AlSb (space group F4̄3m), migration of the Sb vacancy, ion charge: -3, path: the easiest / ML-r²SCAN on a learned potential's paths / migration energy 1.98 eV
Li5GaF8 (space group Pmmm), Li migration by the vacancy mechanism, charge: 2, path: the easiest / ML-r²SCAN on a learned potential's paths / migration energy 0.33 eV
LiPd₂O₄ (space group I4₁/amd), migration of the O vacancy, path: the easiest / ML-r²SCAN on a learned potential's paths / migration energy 1.37 eV
SB2 (space group I41/amd), B migration by the interstitial mechanism, path: the easiest / ML-r²SCAN on a learned potential's paths / migration energy 0.59 eV
Y₃ScS₆ (space group Ia3̄), Y interstitial migration, ion charge: 3, path: the easiest / ML-r²SCAN on a learned potential's paths / migration energy 1.75 eV
ZnS (space group P3₂21), migration of the Zn vacancy, ion charge: 2, path: the easiest / ML-HSE06 on a learned potential's paths / migration energy 0.82 eV
Zr2S (space group P63/mmc), S migration by the vacancy mechanism, path: the easiest / ML-r²SCAN on a learned potential's paths / migration energy 2.78 eV
Sr₃YB₂₄ (space group Pmmm), migration of the Sr vacancy, path: the easiest / ML-r²SCAN on a learned potential's paths / migration energy 2.67 eV